Predictions of a model fitted to DFT for real and hypothetical materials:

| Formula | Method | Remark | Work of separation [J m-2] |
|---|---|---|---|
| LiI(110) (Fm-3m) on Li2Se(111) (Fm-3m), lattice match 2 | ML-r²SCAN+rVV10 | this method failed a lab check | 0.29 |
| FeSn2(110) (I4/mcm) on GdAlO3(110) (Pnma) | ML-r²SCAN+rVV10 | this method failed a lab check | 1.10 |